Estimates, from a fitted model

Each compound, then its ML-estimated volume per atom [Å³]
At (astatine) 39
YCoNpSiH3Cl3 (space group R3c) 16.6
Th2Mn3P2 18.4
USiNi2 14.8
Th2Nb2S9 22
Pa5H6I2O5 (space group P21/c) 15.2
UMnH6C3F6 10.9
Li2USiO6 11.9
MnU3Ag2O11 (space group R-3c) 13.6
CsTaV1.98U0.02O8 (space group C2/m) 16.9
PuTa6W2O21 12.7
PuIr2O6 11.9
Cs2UTa6Cl15O3 24
NaNdU2H2O9 13.1
Rb2UGe2O9 17.3
Na2ThW3O12 13.1